Surrogate-model predictions

formula, space group, case, functional, remark, result
rock-salt MgO, -, complex of substitutional Al on the Mg sublattice and a Ge atom occupying a Mg site, ML-predicted HSE06, shallow levels aren't counted, transition level above valence band (+1/-1) 5.58 eV
HfO2, Pca21, Ca-on-Hf substitution and the Ni_i defect on neighbouring sites, surrogate HSE06, shallow levels aren't counted, "-3/-4 level, VBM-referenced 5.69 eV"
zinc-blende GaP, F-43m, Ta substituting for Ga paired with the Li-on-Ga substitution at nearest-neighbour distance, ML-predicted HSE06, shallow levels aren't counted, thermodynamic -1/-2 level above the valence band 2.01 eV
cubic Y2O3, Ia-3, nearest-neighbor pair of a H interstitial and Ga on the O site, ML-HSE06, shallow levels aren't counted, transition level above valence band (+2/0) 2.95 eV
4H-SiC, P63mc, C at a site normally held by Si directly beside a single F atom replacing Si, estimated HSE06, shallow levels aren't counted, +2/+1 ionization level above the VBM 0.84 eV
wurtzite AlN, P63mc, "complex of a Ge_Al substitution and an extra, interstitial Be atom", ML-HSE06, shallow levels aren't counted, +1/-1 level relative to the VBM 4.6 eV
rhombohedral LaAlO3, R-3c, complex of a single F interstitial and substitutional Sb on the Al site at nearest-neighbour separation, ML-estimated HSE06, shallow levels aren't counted, transition level for +1/-1 relative to the VBM 3.91 eV
bulk 2H-MoS2, -, substitutional Sn on the Mo site and the H_i defect on neighbouring sites, estimated HSE06, shallow levels aren't counted, 0/-1 thermodynamic level (from VBM) 0.06 eV
HfZrO4, Pc, "Al_Hf-I_O complex, an ordered alloy", ML-predicted HSE06, shallow levels aren't counted, transition level above valence band (+7/+6) 0.31 eV
hexagonal La2O3, -, F_O substitution next to interstitial Cu, surrogate HSE06, shallow levels aren't counted, +3/+2 ionization level above the VBM 1.76 eV
InGaZnO4, P2/m, "calcium replacing a gallium atom paired with calcium at a gallium site, an ordered alloy", ML-HSE06, shallow levels aren't counted, thermodynamic charge transition level (0/-1) from the valence band 0.68 eV
β-Si3N4, -, K on Si's site next to interstitial Cr, ML-predicted HSE06, shallow levels aren't counted, position of the +2/+1 level above the VBM 0.81 eV